{"formula": "MgNb4N4", "sg": "R-3m", "xc": "ML-r2SCAN", "resistivity ρ at 300 K [uOhm cm]": 65}
{"formula": "ZnCuNi4Rh2", "sg": "P-3m1, No. 164", "xc": "ML-PBEsol + spin-orbit coupling", "resistivity ρ at 300 K [uOhm cm]": 11.8}
{"formula": "Sr2Mg3Si5Ag4", "sg": "Imm2, No. 44", "xc": "ML-r2SCAN", "resistivity ρ at 300 K [uOhm cm]": 24.8}
{"formula": "Ta2V3Os", "sg": "R-3m, No. 166", "xc": "ML-r2SCAN", "resistivity ρ at 300 K [uOhm cm]": 23.8}
{"formula": "SmMgGe", "sg": "I4/mmm, No. 139", "xc": "ML-r2SCAN", "resistivity ρ at 300 K [uOhm cm]": 39.9}
{"formula": "V3Al2N", "sg": "P4132, No. 213", "xc": "ML-r2SCAN", "resistivity ρ at 300 K [uOhm cm]": 84}
{"formula": "Pt5LaGe", "sg": "P4/mmm, No. 123", "xc": "ML-PBEsol + spin-orbit coupling", "resistivity ρ at 300 K [uOhm cm]": 19.0}
{"formula": "HfPtGe", "sg": "I41md", "xc": "ML-PBEsol + spin-orbit coupling", "resistivity ρ at 300 K [uOhm cm]": 62}